{"compound": "ordered In0.5Al0.5As", "space_group": "R3m, no. 160", "system": "C on the As site, in the growth that favours it most", "method": "ML-r2SCAN+rVV10 with HSE06 band edges", "remark": "further charges may be stable", "defect formation energy at mid-gap [eV]": 1.53}
{"compound": "Ba2Si4MoSO15", "space_group": "P2_1/c, no. 14", "system": "F on the O site, in the growth that favours it most", "method": "ML-r2SCAN with HSE06 band edges", "remark": "further charges may be stable", "defect formation energy at mid-gap [eV]": 0.64}
{"compound": "CaBiCrO5", "space_group": "P2_1/c, no. 14", "system": "Mn on the Bi site, in the growth that favours it most", "method": "ML-r2SCAN with HSE06 band edges", "remark": "further charges may be stable", "defect formation energy at mid-gap [eV]": 1.22}
{"compound": "ordered Cd0.5Zn0.5S", "space_group": "Pmc2_1, no. 26", "system": "Li on the Cd site, in the growth that favours it most", "method": "ML-r2SCAN with HSE06 band edges", "remark": "further charges may be stable", "defect formation energy at mid-gap [eV]": 0.08}
{"compound": "Na3SbO", "space_group": "P2_1, no. 4", "system": "H interstitial", "method": "an ML model of the study of a defect (r2SCAN+rVV10, against HSE06's band edges)", "remark": "further charges may be stable", "ΔHf of the defect at EF = E_VBM + Eg/2 in its most favorable growth limit [eV]": 1.14}
{"compound": "InAl2As3", "space_group": "Cc", "system": "In on Al's site, in the growth that favours it most", "method": "ML-r2SCAN+rVV10 with HSE06 band edges", "remark": "further charges may be stable", "defect formation energy at mid-gap [eV]": 0.04}
{"compound": "magnesium selenite", "space_group": "Pnma, no. 62", "system": "Te on the O site, in the growth that favours it most", "method": "ML-r2SCAN with HSE06 band edges", "remark": "further charges may be stable", "defect formation energy at mid-gap [eV]": 6.50}
{"compound": "Ba6SeS5", "space_group": "C2/m", "system": "interstitial S, in the growth that favours it most", "method": "ML-r2SCAN+rVV10 with HSE06 band edges", "remark": "further charges may be stable", "defect formation energy at mid-gap [eV]": 1.20}
{"compound": "BaZn2O3", "space_group": "Cmc21", "system": "Fe on Zn's site", "method": "an ML model of the study of a defect (r2SCAN, against HSE06's band edges)", "remark": "further charges may be stable", "ΔHf of the defect at EF = E_VBM + Eg/2 in its most favorable growth limit [eV]": -0.40}
{"compound": "Mg6TiO8", "space_group": "Fm-3m", "system": "Li on Mg's site, in the growth that favours it most", "method": "ML-r2SCAN with HSE06 band edges", "remark": "further charges may be stable", "defect formation energy at mid-gap [eV]": 0.08}
{"compound": "HgCd2S3", "space_group": "Cc, no. 9", "system": "Cu on the Cd site", "method": "an ML model of the study of a defect (r2SCAN+rVV10, against HSE06's band edges, with one trapped carrier's self-interaction removed)", "remark": "further charges may be stable", "ΔHf of the defect at EF = E_VBM + Eg/2 in its most favorable growth limit [eV]": 0.51}
{"compound": "Te7S6Cl30", "space_group": "R-3, no. 148", "system": "I on the Te site", "method": "an ML model of the study of a defect (r2SCAN+rVV10, against HSE06's band edges, with one trapped carrier's self-interaction removed)", "remark": "further charges may be stable", "ΔHf of the defect at EF = E_VBM + Eg/2 in its most favorable growth limit [eV]": 1.06}
{"compound": "Te2O3F2", "space_group": "P-1, no. 2", "system": "S on the F site, in the growth that favours it most", "method": "ML-r2SCAN+rVV10 with HSE06 band edges", "remark": "further charges may be stable", "defect formation energy at mid-gap [eV]": 1.90}
{"compound": "Al4Sb2Te2Se", "space_group": "Cm, no. 8", "system": "Si on the Al site", "method": "an ML model of the study of a defect (r2SCAN+rVV10, against HSE06's band edges, with one trapped carrier's self-interaction removed)", "remark": "further charges may be stable", "ΔHf of the defect at EF = E_VBM + Eg/2 in its most favorable growth limit [eV]": 1.16}
{"compound": "MgHgSi2As4", "space_group": "I-4, no. 82", "system": "H interstitial", "method": "an ML model of the study of a defect (r2SCAN, against HSE06's band edges)", "remark": "further charges may be stable", "ΔHf of the defect at EF = E_VBM + Eg/2 in its most favorable growth limit [eV]": 1.46}
{"compound": "magnesium orthosilicate", "space_group": "Pnma, no. 62", "system": "Al on the Si site, in the growth that favours it most", "method": "ML-r2SCAN with HSE06 band edges", "remark": "further charges may be stable", "defect formation energy at mid-gap [eV]": 0.35}
{"compound": "RbZnP", "space_group": "P-6m2", "system": "interstitial H, in the growth that favours it most", "method": "ML-r2SCAN with HSE06 band edges", "remark": "further charges may be stable", "defect formation energy at mid-gap [eV]": 1.22}
{"compound": "3C-aluminum nitride", "system": "C on the N site, in the growth that favours it most", "method": "ML-r2SCAN with HSE06 band edges", "remark": "further charges may be stable", "defect formation energy at mid-gap [eV]": 1.96}
{"compound": "dibarium silicide", "space_group": "Pnma, no. 62", "system": "missing Si atom, in the growth that favours it most", "method": "ML-r2SCAN with HSE06 band edges", "remark": "further charges may be stable", "defect formation energy at mid-gap [eV]": 0.00}
{"compound": "Ca3Cu2Zn2As4", "space_group": "P-3m1, no. 164", "system": "Al on the Zn site, in the growth that favours it most", "method": "ML-r2SCAN with HSE06 band edges", "remark": "further charges may be stable", "defect formation energy at mid-gap [eV]": 0.74}
{"compound": "zinc metatitanate", "space_group": "R-3, no. 148", "system": "F interstitial", "method": "an ML model of the study of a defect (r2SCAN, against HSE06's band edges)", "remark": "further charges may be stable", "ΔHf of the defect at EF = E_VBM + Eg/2 in its most favorable growth limit [eV]": 2.49}
{"compound": "BaLaAgSeS2", "space_group": "Cmcm, no. 63", "system": "N on the Se site, in the growth that favours it most", "method": "ML-r2SCAN+rVV10 with HSE06 band edges", "remark": "further charges may be stable", "defect formation energy at mid-gap [eV]": 3.73}
{"compound": "MgGeP2", "space_group": "I-42d", "system": "Ge on Mg's site, in the growth that favours it most", "method": "ML-r2SCAN with HSE06 band edges", "remark": "further charges may be stable", "defect formation energy at mid-gap [eV]": 1.21}
{"compound": "germanium disulfide", "space_group": "P6_3mc, no. 186", "system": "missing Ge atom, in the growth that favours it most", "method": "ML-r2SCAN+rVV10 with HSE06 band edges", "remark": "further charges may be stable", "defect formation energy at mid-gap [eV]": 1.72}